Machine-learning estimates for materials that may not exist (not first-principles results):

ML-r2SCAN+rVV10 run on PrK₂SbS₄ (P2₁), (100) surface (remark: 4f levels left out) finished: IP = 4.6 eV
ML-r2SCAN run on body-centered cubic rhodium, single gallium impurity atom finished: solution enthalpy referenced to the pure solute element = -1.3 eV
ML-r2SCAN run on Pt5GeP (P4/mmm), (100) surface finished: surface energy = 1.2 J/m2
ML-r2SCAN+rVV10 with HSE06 band edges run on monolayer GeS on RhTe2 (remark: this method failed a lab check) finished: n-type barrier height = 1.7 eV
ML-r2SCAN+rVV10 with HSE06 band edges run on Ga₂AgAsSe₂ (I4̄m2), Ga-site Pd, defect formation energy minimized over growth conditions (remark: further charges may be stable) finished: formation energy with the Fermi level at midgap = 2.1 eV
ML-r2SCAN run on LuInO3 (R3c), (01-12) surface finished: surface energy = 1.4 J/m2
ML-r2SCAN with hybrid band edges run on 4H-SiC with a P₀.₈B₀.₂O₂.₃ overlayer (remark: a learned potential made the glass; this method failed a lab check) finished: electron injection barrier = 4.7 eV
ML-r2SCAN run on barium hexafluorogermanate (R3̄m) finished: electronic contribution to the dielectric constant from r2SCAN = 2.3
ML-r2SCANh run on GaMnSr₂S₅ (P1) finished: static k value = 14
ML-r2SCAN on a learned potential's paths run on silicon diarsenide (C2/m), As vacancy hopping, path: the easiest finished: E_mig = 0.7 eV
ML-HSE06 run on Ge₁₉BiSbO₅₇ (P3m1) finished: estimated band gap = 3.0 eV
ML-r2SCAN+rVV10 run on glassy tin-silicon-tellurium-selenium (4 at.% Sn, 28 at.% Si, 49 at.% Te and 19 at.% Se) (remark: a learned potential made the glass) finished: density = 4.3 g/cm³
ML-HSE06+SOC run on In0.375Al0.0625Ga0.5625As0.125Sb0.875/Hg0.4375Zn0.1875Mg0.375Se on In0.875Al0.125As(001) (remark: this method failed a lab check) finished: conduction band offset (Hg₀.₄₃₇₅Zn₀.₁₈₇₅Mg₀.₃₇₅Se relative to In₀.₃₇₅Al₀.₀₆₂₅Ga₀.₅₆₂₅As₀.₁₂₅Sb₀.₈₇₅) = -0.5 eV
ML-r2SCAN run on MnRh6Ga (P4/mmm), neutral Mn vacancy, Mn-rich finished: ΔEf = 2.6 eV
ML-r2SCAN run on Pt5SnSi (P4/mmm), (001) surface finished: E_vac − EF = 4.9 eV
ML-r2SCAN+U run on manganese(III) sulfate (P2₁/c) finished: electron effective mass m* = 6 mₑ
ML-r2SCAN run on Ag₈In₅Ca₃Ba (P2₁3) finished: rigidity modulus = 21 GPa
ML-HSE06 run on Ag₂VO₆As (P1̄), O-site N (remark: further charges may be stable) finished: trap level Et − Ev (-/0) = 1.4 eV
ML-r2SCAN run on BiZr₃C (Pm3̄m) finished: average linear thermal expansivity at room temperature = 8 10⁻⁶/K
ML-HSE06 with spin-orbit coupling where it matters, averaged at 300 K run on Cd₂SeI₂ (Cmc2₁), carriers: holes finished: HSE06 mean hole effective mass mh* = 1.0 mₑ
ML-r2SCAN with HSE06 band edges run on hilgardite-type Ba₂B₅O₉Cl, H interstitial (remark: further charges may be stable) finished: trap level Et − Ev (0/+) = 4.1 eV
ML-r2SCAN with HSE06's shift run on glassy Hf-Y-Si-O (cation ratio Hf:Y:Si = 67:17:16) (remark: a learned potential made the glass; this method failed a lab check) finished: estimated Tauc gap = 5.6 eV
ML-r2SCAN with HSE06 band edges run on Nb3Pt on AlAs(001) (remark: this method failed a lab check) finished: n-type barrier height = 0.8 eV
ML-r2SCAN+D4 run on antimony telluride (C2/m), (001) surface finished: IP = 5.0 eV